Learned estimates of DFT results for possibly hypothetical materials

InP/Hg0.25Mg0.75Se heterojunction, strained to InAs (001); ML-HSE06 + spin-orbit coupling (remark: this method failed a lab check); electron barrier from the first layer into the second 0.21 eV
tetragonal Na2Hg3Te2Pb3Se4 [I4_1/acd, No. 142]; ML-r2SCAN+rVV10; formation energy -0.58 eV/atom